Machine-learning estimates, not calculations

α-quartz SiO2, H_i-N_i pair by ML-HSE06 (remark: shallow levels aren't counted) -> +2/+1 charge-state transition energy above the VBM 0.59 eV
diamond-cubic Ge, As_Ge-K_i complex by ML-estimated HSE06 (remark: shallow levels aren't counted) -> transition level for +2/0 relative to the VBM 0.56 eV
bixbyite Y2O3, one Ni atom in an interstitial position directly beside an interstitial C atom by ML-predicted HSE06 -> binding energy (positive if they attract) (C_i(+2) + Ni_i(+2) → C_i–Ni_i(+4)) -0.05 eV
rock-salt MgO, nearest-neighbour pair of a vacant O site and As occupying one O site by surrogate HSE06 (remark: shallow levels aren't counted) -> E(+5/+4) − E_VBM 0.32 eV
SiC (F-43m), Si-site I with an adjacent Si vacancy in the -1 charge state, 3C by ML-estimated r2SCAN -> rate-limiting migration barrier 4.47 eV
Hf0.5Zr0.5O2 in hafnia's polar orthorhombic form, with Hf and Zr in alternate (001) planes, Ag in place of one Zr atom paired with a H interstitial by estimated HSE06 (remark: shallow levels aren't counted) -> (+1/0) level measured from the valence band maximum 0.61 eV
HfO2, N interstitial carrying total charge +3, polar orthorhombic by ML-predicted r2SCAN -> migration enthalpy 0.93 eV
bulk 2H-WS2, Ca substituting for W paired with a F_S substitution by estimated HSE06 (remark: shallow levels aren't counted) -> 0/-1 thermodynamic level (from VBM) 0.27 eV
α-Al2O3, nearest-neighbour pair of the Mn interstitial and Be at a site normally held by Al by estimated HSE06 -> neutral-state association energy 5.49 eV
InP, N atom at an interstitial site with charge +2, zinc-blende by ML-estimated r2SCAN -> migration barrier 1.56 eV
hexagonal La2O3, Mn_La-Si_O pair by ML-estimated HSE06 -> Fermi-level-dependent binding energy at the conduction band's bottom 0.39 eV
2H-WSe2, Se vacancy beside a B_W substitution by ML-predicted HSE06 (remark: shallow levels aren't counted) -> ε(0/-2) referenced to the valence band edge 0.68 eV
fluorite CaF2, Sr_Ca-K_i complex by ML-estimated HSE06 (remark: shallow levels aren't counted) -> location of ε(+2/+1) above the valence band edge 0.38 eV
2H-MoS2 (P63/mmc), one Si atom in place of a host Mo atom paired with one Nb atom in place of a host Mo atom at nearest-neighbour distance by ML-predicted HSE06 (remark: shallow levels aren't counted) -> -1/-2 level relative to the VBM 0.74 eV
tetragonal SrTiO3 (I4/mcm), nearest-neighbour pair of Al occupying one Ti site and C on the Sr sublattice by estimated HSE06 (remark: shallow levels aren't counted) -> transition level above valence band (-1/-3) 3.22 eV
fcc Ag, Mg on the Ag site paired with a Ag vacancy by ML-estimated r2SCAN -> migration energy 0.58 eV